| compound | symmetry | theory | estimated band gap [eV] |
|---|---|---|---|
| Cd₂SSe | P3m1, trigonal | ML-HSE06 | 1.74 |
| GeKP₃SiSn | I4/m, tetragonal | ML-HSE06 | 1.78 |
| AsCs₂Ge₃Yb | R3m, rhombohedral | ML-HSE06 | 0.99 |
| InGeAsS | P63mc | ML-HSE06 | 1.07 |
| Bi₂HfPdSe₆ | P4/mmm, tetragonal | ML-HSE06 | 0.00 |
| AsNa₂PTi | Ibam, orthorhombic | ML-HSE06 | 0.68 |
| Bi3SbO6 | R3m | ML-HSE06 | 2.52 |
| Cs2UNp2S6 | C2/m | ML-DD-RSH-CAM with spin-orbit coupling | 2.26 |